compound; functional; contact potential [eV]
β-Mn-type Mo3Al2C (110)/hexagonal ruthenium (0001); ML-r²SCAN+rVV10; -0.92
cubic yttrium phosphide (100)/hexagonal magnesium diboride (10-10), fit 3; ML-r²SCAN+rVV10; -0.57
cubic TiW (110) [bcc (110)]/fcc platinum (111); ML-r²SCAN+rVV10; -1.13
I4/mcm Ir3Si(101) on Fm-3m YH2(111); ML-r²SCAN+rVV10; 2.33
trigonal dititanium oxide (01-11)/hexagonal ruthenium (10-11), fit 3; ML-r²SCAN+rVV10; -1.42
P63/mmc Mg(10-10) on Fd-3m YPt2(111), fit 3; ML-r²SCAN+rVV10; -0.74
rhombohedral trinickel diselenide (01-12)/tetragonal titanium trialuminide (112), fit 4; ML-r²SCAN+rVV10; 0.54
monoclinic tantalum diarsenide (20-1)/L12 NbRh3 (111); ML-r²SCAN+rVV10; 0.16
I4/mmm In(101) on Im-3m Fe(100), fit 2; ML-r²SCAN+rVV10; 0.12
I4/mcm Fe2B(001) on Pnma PtGe(001); ML-r²SCAN+rVV10; 0.61
trigonal tantalum hemicarbide (01-11)/cubic Co2MnSi (110); ML-r²SCAN+rVV10; -0.17
cubic vanadium nitride (100)/orthorhombic tantalum disilicide (111); ML-r²SCAN+rVV10; -0.93